Learned estimates of DFT results (not first-principles results)

With ML-HSE06 hybrid DFT, we obtain for Li on Zn's site in Cu2ZnSnSe4 [I-4] (remark: further charges may be stable) a (0/-1) defect level above the top of the valence band of 0.04 eV.
Calculations on Nb_Pd in palladium tungsten oxide PdW2O8 [P213] with ML-HSE06 hybrid DFT (remark: further charges may be stable) yield a (0/-1) defect level above the top of the valence band of 2.97 eV.